Values estimated by a neural network for real and hypothetical materials.

With ML-r²SCAN, we obtain for Ti$_{3}$Nb$_{4}$Al (space group R$\bar{3}$m) an interband ε2 (2 eV) of 21.
With ML-r²SCAN, we obtain for Sc$_{3}$Ni$_{2}$Ag$_{3}$ (space group P$\bar{6}$2m) an interband ε2 (2 eV) of 15.
Calculations on Ni6RuPt5 (space group Immm) with ML-r²SCAN yield an interband ε2 (2 eV) of 26.
Calculations on LaPtGa (space group P3m1) with ML-r²SCAN yield an interband ε2 (2 eV) of 11.
Calculations on CuSiSe (space group C2/m) with ML-r²SCAN yield an interband ε2 (2 eV) of 4.3.
Calculations on Au$_{4}$SnRh$_{5}$ (space group P4/mmm) with ML-r²SCAN yield an interband ε2 (2 eV) of 19.
Calculations on YBiSn$_{2}$ (space group P4/nmm) with ML-r²SCAN yield an interband ε2 (2 eV) of 23.
With ML-r²SCAN, we obtain for NNiCuGe (space group R3m) an interband ε2 (2 eV) of 12.
Calculations on Y$_{6}$SnGe$_{2}$S$_{3}$ (space group C2/m) with ML-r²SCAN yield an interband ε2 (2 eV) of 10.
Calculations on Ti2V2Y (space group Immm) with ML-r²SCAN yield an interband ε2 (2 eV) of 23.
With ML-r²SCAN, we obtain for Y$_{2}$TiRuAl$_{2}$ (space group P$\bar{4}$m2) an interband ε2 (2 eV) of 18.
Calculations on Y$_{3}$BS$_{2}$ (space group Immm) with ML-r²SCAN yield an interband ε2 (2 eV) of 8.